The (112) surface of BaPb2Bi [P4/mmm] was studied in ML-r2SCAN+rVV10, where its work function φ equals 3.3 eV. Within ML-r2SCAN with HSE06's shift, a-Sn–Ga (57 at.% Sn and 43 at.% Ga) (remark: a learned potential made the glass; this method failed a lab check) is found to have an estimated Tauc gap of 0.4 eV. amorphous SiO2/HfO2 with a mixed-oxide dipole layer (75% Ac, 25% Al) was studied in ML-DFT-r2SCAN (remark: a learned potential made the glass; this method failed a lab check; the HfO2 is largely crystalline), where its change in threshold voltage equals -0.48 V. Within ML-r2SCAN+rVV10, a Fm-3m Pt(100)/R-3m KHoS2(10-11) junction (remark: this method failed a lab check) is found to have a work of separation (WoS) of 1.5 J m⁻². Ga dissolved in Pt at 450 K was studied in ML-DFT-r2SCAN, where its free energy of grain boundary segregation equals -0.1 eV. Rhodium dissolved at low concentration in bcc Mg was studied in ML-DFT-r2SCAN, where its solution energy relative to the elemental solute equals -1.1 eV. Al and S on each other's sites in AlZr4N2S [P-6m2] (charge: 0) was studied in ML-DFT-r2SCAN, where its defect formation energy E_form of a closely spaced antisite pair equals 1.7 eV. an Im-3m K(110)/R-3c ScBO3(10-11) stack was studied in ML-r2SCAN+rVV10 with HSE06 band edges (remark: this method failed a lab check), where its n-type Schottky barrier height equals 1.0 eV.